Neural-network predictions for known or invented materials.

When amorphous TiO2–Sc2O3–SiO2–SrO (62.4 mol% TiO2, 15.6 mol% Sc2O3, 18.5 mol% SiO2, 3.5 mol% SrO) is calculated with an ML model of a learned potential, the ρ_mass is 3.88 g/cm3. We ran an ML model of a learned potential on amorphous Si49La33Sc18 oxide and found that its ρ_mass is 4.08 g/cm3. We ran an ML model of a learned potential on amorphous SiO2–MgO–Y2O3 (61.8 mol% SiO2, 25.8 mol% MgO, 12.4 mol% Y2O3) and found that its ρ_mass is 3.14 g/cm3. When amorphous Si65Al35 oxynitride with 37% N is calculated with an ML model of a learned potential, the ρ_mass is 2.74 g/cm3. When amorphous Al0.55Te0.45O1.28N0.3 is calculated with an ML model of a learned potential, the ρ_mass is 4.07 g/cm3. When amorphous S61As27Ge12 is calculated with an ML model of a learned potential, the ρ_mass is 2.80 g/cm3. We ran an ML model of a learned potential on amorphous La2O3-Ga2O3-Al2O3 (molar ratio 61:20:19) and found that its ρ_mass is 5.30 g/cm3. We ran an ML model of a learned potential on amorphous Y61La21Sb11Ti7 oxide and found that its ρ_mass is 5.10 g/cm3. We ran an ML model of a learned potential on amorphous Se36Ti28Si25Te11 and found that its ρ_mass is 3.85 g/cm3. When amorphous Ge18Si25Se34Te23 is calculated with an ML model of a learned potential, the ρ_mass is 3.98 g/cm3. When amorphous Te58Ge24Se15Sb3 is calculated with an ML model of a learned potential, the ρ_mass is 5.13 g/cm3. We ran an ML model of a learned potential on amorphous Si74Sc17Mg9 oxynitride with 17% N and found that its ρ_mass is 2.66 g/cm3.